Surrogate-model predictions

Q: What does ML-estimated DFT-HSE06 give for a defect pair of a Te substitutional on O and a Ca substitutional on Si in α-quartz O2Si (P3221)?
A: The binding energy of the complex (Ca_Si× + Te_O× ⇌ (Ca_Si-Te_O)×, > 0 is attractive) is 4.7 eV.

Task: estimate the surrogate DFT-HSE06 result for I on Si's site next to Pt on Si's site in diamond cubic Si (Fd-3m).
Answer: binding energy of the complex (EF = Ev + Eg/2, > 0 is attractive) 1.53 eV

Task: estimate the surrogate DFT-HSE06 result for a defect pair of a Pt substitutional on Si and an Ag substitutional on Si in 4H-CSi (P63mc).
Answer: binding energy of the complex (Ag_Si′′ + Pt_Si′ ⇌ (Ag_Si-Pt_Si)′′′, > 0 is attractive) -0.12 eV

Task: estimate the estimated DFT-r2SCAN result for vacancy-mediated Re diffusion on the Hf sublattice in monoclinic HfO2 (P21/c) (q=-1).
Answer: migration barrier 3.38 eV

Q: What does ML-DFT-r2SCAN give for vacancy-mediated Cr diffusion on the C sublattice in rock-salt CTa (Fm-3m)?
A: The migration barrier is 4.35 eV.

Q: What does estimated DFT-r2SCAN give for C migration by the vacancy mechanism in Ga2O3 (C2/m) (β-phase, on Ga's site, paired with a vacancy of Ga, charge -2)?
A: The migration barrier is 3.08 eV.

Q: What does surrogate DFT-HSE06 give for a defect pair of a K interstitial defect and a Hf substitutional on Y in C-type O3Y2?
A: The binding energy of the complex (neutral pair from neutral constituents, > 0 is attractive) is 0.65 eV.

Task: estimate the ML-estimated DFT-r2SCAN result for interstitial vanadium diffusion in monoclinic O2Zr (P21/c) (q=+1).
Answer: migration barrier 2.57 eV

Task: estimate the surrogate DFT-r2SCAN result for vacancy-mediated Te diffusion on the Mo sublattice in bcc Mo (Im-3m).
Answer: migration barrier 1.79 eV

Q: What does ML-DFT-r2SCAN give for Ta migration by the interstitial mechanism in WS2 (P63/mmc) (bulk 2H, charge +2)?
A: The migration barrier is 1.69 eV.

Q: What does ML-predicted DFT-HSE06 give for a defect pair of a Li interstitial defect and substitutional P in α-Ge?
A: The binding energy of the complex (P_Ge• + Li_i• + 2 e⁻ ⇌ (P_Ge-Li_i)×, > 0 is attractive) is 0.02 eV.

Task: estimate the surrogate DFT-HSE06 result for a defect pair of a Se substitutional on O and a Mg substitutional on Al in α-Al2O3 (R-3c).
Answer: binding energy of the complex (neutral pair from neutral constituents, > 0 is attractive) 1.97 eV